Estimates for ideal, clean interfaces

estimated r²SCAN+rVV10 predicts that Sb2TeSe2 (0001) deposited on CaSb2O6 (10-11) has a W_sep of 0.31 J/m². estimated r²SCAN+rVV10 gives YbHg (100) deposited on Cs2S3 (010) (remark: this method failed a lab check: work of separation) a W_sep of 1.4 J/m². estimated r²SCAN+rVV10 predicts that tetragonal ZrO2 (100) deposited on LuNbO4 (010) has a W_sep of 1.21 J/m². estimated r²SCAN+rVV10 predicts that P63/mmc Mg(0001) on I4/mmm Na4OI2(001) (remark: this method failed a lab check: work of separation) has a W_sep of 0.16 J/m². estimated r²SCAN+rVV10 predicts that LaRu2 (111) deposited on NdZn (110) has a W_sep of 2.43 J/m². estimated r²SCAN+rVV10 predicts that Y3Ge5 (001) deposited on HfIr3 (100) has a W_sep of 5.56 J/m². estimated r²SCAN+rVV10 gives VB2 (10-11) deposited on As2S3 (010) (remark: this method failed a lab check: work of separation) a W_sep of 1 J/m². estimated r²SCAN+rVV10 gives IrP3 (110) deposited on NaCl (110) a W_sep of 0.85 J/m². estimated r²SCAN+rVV10 gives NbPd3 (001) deposited on LuIr2 (100) a W_sep of 5.14 J/m². estimated r²SCAN+rVV10 predicts that I4/mmm TiH2(112) on P42/mnm SnO2(110) (remark: this method failed a lab check: work of separation) has a W_sep of 2.33 J/m². estimated r²SCAN+rVV10 predicts that Ni3B (001) deposited on NaRhO2 (0001) (remark: this method failed a lab check: work of separation) has a W_sep of 1.27 J/m². estimated r²SCAN+rVV10 gives CaGeN2 (001) deposited on ZnAl2O4 (100) a W_sep of 3.35 J/m². estimated r²SCAN+rVV10 gives Cmcm TiSi2(001) on Pnma IrGe(001) a W_sep of 2.81 J/m². estimated r²SCAN+rVV10 gives K (110) deposited on PtGe (011) a W_sep of 1.3 J/m². estimated r²SCAN+rVV10 gives NbIr3 (110) deposited on FeB (001) a W_sep of 4.57 J/m². estimated r²SCAN+rVV10 predicts that Pm-3n W(111) on Pbam Y4C5(100) has a W_sep of 2.88 J/m².